Estimated by a model fitted to DFT

## β-Si3N4 in P63/m, defect pair of a substitutional oxygen impurity at the nitrogen site and a manganese interstitial (O_N–Mn_i)
ML-estimated HSE06 hybrid DFT results
binding energy E_b (energy released on pairing) for (O_N-Mn_i) (q = -3) from O_N (q = -3) + Mn_i (q = 0): 1.55 eV

## monoclinic ZrO2 in P21/c, defect pair of a substitutional gallium impurity at the zirconium site and an iron interstitial (Ga_Zr–Fe_i)
ML-predicted HSE06 hybrid DFT results
binding energy E_b (energy released on pairing) for (Ga_Zr-Fe_i) (q = +1) from Ga_Zr (q = -1) + Fe_i (q = +2): 1.22 eV

## polar orthorhombic HfO2, migration of the silicon interstitial, q = -2
estimated r2SCAN meta-GGA results
migration barrier: 0.98 eV

## wurtzite AlN in P63mc, C on Al's site next to a vacancy of Al
estimated HSE06 hybrid DFT results
remark: shallow levels aren't counted
E_c − ε(-1/0): 3.36 eV

## diamond cubic Si, defect pair of substitutional platinum and a manganese interstitial (Pt_Si–Mn_i)
estimated HSE06 hybrid DFT results
binding energy E_b (energy released on pairing) for neutral defects: 1.57 eV

## α-Al2O3 in R-3c, Ga on O's site next to interstitial K
ML-predicted HSE06 hybrid DFT results
remark: shallow levels aren't counted
ε(+4/+6) − E_v: 1.3 eV

## ZrSiO4 in I41/amd, defect pair of a substitutional fluorine impurity at the oxygen site and a substitutional antimony impurity at the silicon site (F_O–Sb_Si)
estimated HSE06 hybrid DFT results
remark: shallow levels aren't counted
E_c − ε(-2/0): 0.85 eV

## wurtzite ZnO in P63mc, defect pair of a substitutional nitrogen impurity at the oxygen site and a nickel interstitial (N_O–Ni_i)
estimated HSE06 hybrid DFT results
binding energy E_b (energy released on pairing) for (N_O-Ni_i) (q = +2) from N_O (q = 0) + Ni_i (q = +2): 0.49 eV